Machine-learning estimates (not first-principles results).

## gold(100)/tungsten diselenide monolayer contact
ML-r2SCAN+rVV10 with HSE06 band edges results
remark: this method failed a lab check
electron barrier: 0.93 eV

## iridium(100)/gallium(II) sulfide monolayer contact
ML-r2SCAN+rVV10 with HSE06 band edges results
remark: this method failed a lab check
electron barrier: 1.04 eV